Estimates, from a fitted model

Columns: ML-estimated zero-frequency dielectric constant; ML-estimated highest Γ-point phonon frequency [cm⁻¹]; ML-estimated bandgap [eV]
DyTeBiO6: 26, 700, 3.2
RuPrO3: 17, 620, 0.33
Rb2Na2BeCo2F12: 5.7, 740, 3.3
Si2S3Cl2: 4.6, 730, 4.3
InTl9Te6: 45, 140, 0.46
FeOsF6: 5.6, 590, 1.9
Ti3GeO8: 40, 840, 3.2
Ba1.98Sr0.02HoNbCe0.018O6.036: 40, 810, 3.8